* amorphous Al66Sn20Ti14 oxide: ML-r2SCAN+rVV10 (remark: a learned potential made the glass) density 4.18 g/cc
* amorphous Ge35S22Te15Se28: ML-r2SCAN+rVV10 (remark: a learned potential made the glass) density 4.12 g/cc
* non-crystalline WZrSi (atomic ratio W:Zr:Si = 43:30:27): ML-DFT-r2SCAN (remark: a learned potential made the glass) density 10.83 g/cc
* Nb–W–Ti–Si–O glass (18.2 at.% Nb, 5.4 at.% W, 3.4 at.% Ti, 1.4 at.% Si and 71.5 at.% O): ML-r2SCAN+rVV10 (remark: a learned potential made the glass) density 4.22 g/cc
* La–B–O–N glass (26.4 at.% La, 19.9 at.% B, 22.6 at.% O and 31.2 at.% N): ML-r2SCAN+rVV10 (remark: a learned potential made the glass) density 5.36 g/cc
* GeTeSe glass (atomic ratio Ge:Te:Se = 19:21:60): ML-r2SCAN+rVV10 (remark: a learned potential made the glass) density 4.55 g/cc
* amorphous Fe53Co20B15Zr12: ML-DFT-r2SCAN (remark: a learned potential made the glass) density 7.49 g/cc
* amorphous Si55Mg45 oxynitride with 47% N: ML-r2SCAN+rVV10 (remark: a learned potential made the glass) density 2.88 g/cc
* Zn–W–Si–P–O glass (15.3 at.% Zn, 9.7 at.% W, 6.9 at.% Si, 2.8 at.% P and 65.3 at.% O): ML-r2SCAN+rVV10 (remark: a learned potential made the glass) density 4.85 g/cc
* Si–Al–Ca–O–N glass (28.6 at.% Si, 4.5 at.% Al, 4.1 at.% Ca, 52.8 at.% O and 10.1 at.% N): ML-r2SCAN+rVV10 (remark: a learned potential made the glass) density 2.56 g/cc
* amorphous Ta44Si36Zr20 oxide: ML-r2SCAN+rVV10 (remark: a learned potential made the glass) density 5.26 g/cc
* amorphous Zr19Y34Ni14Ti33: ML-DFT-r2SCAN (remark: a learned potential made the glass) density 5.26 g/cc